- amorphous SiO2/HfO2 with an oxide layer of 50% Nd and 50% Ge: ML-r²SCAN (remark: a learned potential made the glass; this method failed a lab check; the HfO2 is largely crystalline) Vth shift -0.319 V